Neural-network predictions.

Q: What does ML-r2SCAN give for Ti₃Bi₂O₉ (C2/c, #15)?
A: The binding energy of the hole polaron is 235 meV.

Task: estimate the ML-r2SCAN result for SrSeO4 (Cmce).
Answer: frequency ω of the strongest infrared-active mode 867 cm-1

Q: What does ML-r2SCAN give for Ga₃In₂Na₃C₆O₁₈ (Aem2, #39)?
A: The Poisson ratio (ν) is 0.308.

Q: What does ML-r2SCAN give for In2WO6 (P2/c)?
A: The vibrational Helmholtz energy A_vib at 50 K is 67.5 meV per atom.

Q: What does ML-r2SCAN give for AlAgCa₂ (Fm-3m, #225)?
A: The longitudinal sound velocity is 4.38 km s⁻¹.

Q: What does ML-r2SCAN + SOC give for OsK₂O₂I₄ (I4/mmm, #139)?
A: The conduction band spin-splitting energy is 0.0 meV.

Task: estimate the ML-r2SCAN shifted to the HSE06 gap result for Cu₃BaPb₂Sr₂O₈ (P4/mmm, #123).
Answer: 589 nm refractive index 2.80

Q: What does ML-r2SCAN + SOC give for AuCaAsTe₃ (P2₁/m, #11)?
A: The SOC-induced valence-band spin splitting is 0.00 meV.